Output of a DFT surrogate for real and hypothetical materials.

Q: What does ML-r2SCAN give for Al with La in solid solution (600 K)?
A: The free energy change per solute atom on segregation from the bulk to grain boundaries is -1.81 eV.

Q: What does ML-r2SCAN give for the (001) surface of Au2Mn3Sr [P4/mmm]?
A: The γ_surf is 0.85 J/m^2.

Task: estimate the ML-r2SCAN and r2SCAN+rVV10 result for Ra4SbPO [I4mm].
Answer: total (electronic + ionic) dielectric constant 28.3

Q: What does ML-r2SCAN+rVV10 with HSE06 band edges give for the TiSe2(0001) (P-3m1)/Ge2As2Te5(0001) (P-3m1) interface (remark: this method failed a lab check)?
A: The n-type barrier height is 0.51 eV.

Q: What does ML-r2SCAN+rVV10 give for amorphous Mg0.54Si0.24In0.17Sn0.05O1.375 (remark: a learned potential made the glass)?
A: The modulus of elasticity in tension is 112 GPa.

Task: estimate the ML-r2SCAN+rVV10 result for YMg(100) (Pm-3m) on an Al2TiO5(010) (Cmcm) substrate (remark: this method failed a lab check).
Answer: work of interfacial separation 2.17 J/m^2

Q: What does ML-r2SCAN give for Ba3In4Y [P4/mmm]?
A: The electrical resistivity at 300 K is 49 μΩ·cm.

Q: What does ML-r2SCAN+rVV10 give for MgF2(110) (P42/mnm) on a Ta3N5(110) (Cmcm) substrate (remark: this method failed a lab check)?
A: The work of interfacial separation is 0.79 J/m^2.

Task: estimate the ML-r2SCAN+rVV10 with HSE06 band edges result for the AlTi4N3(0001) (P63/mmc)/HfZrO4(102) (P21) [ferroelectric hafnia (210)] interface (remark: this method failed a lab check).
Answer: n-type barrier height 1.08 eV

Q: What does ML-r2SCAN give for amorphous Ga21S27Se52 (remark: a learned potential made the glass)?
A: The static relative permittivity εr is 10.0.

Q: What does ML-r2SCAN give for CuSr2Zn3 [Imm2]?
A: The shear modulus G is 14.5 GPa.

Q: What does ML-PBE0 give for CrH2Li3O2 [Cmmm]?
A: The ε∞ is 3.55.

Task: estimate the ML-r2SCAN with HSE06 band edges result for the ScRh3/AlGaN2(000-1) metal-semiconductor junction (remark: this method failed a lab check).
Answer: n-type barrier height 0.96 eV

Q: What does ML-r2SCAN+rVV10 with HSE06 band edges give for the PbTe(100) (Fm-3m)/Ba2BiSbO6(01-12) (R-3) heterojunction, coincidence cell 3?
A: The VBO (PbTe − Ba2BiSbO6) is 0.85 eV.

Task: estimate the ML-HSE06 + SOC result for Zn0.4375Cd0.5625Se/AlN on GaSb(001) (remark: this method failed a lab check).
Answer: CBO (AlN − Zn0.4375Cd0.5625Se) 1.24 eV

Task: estimate the ML-RPBE result for the (051) surface of La11Y2Se13 [C2].
Answer: adsorption energy of atomic oxygen at the GGA-RPBE level -1.55 eV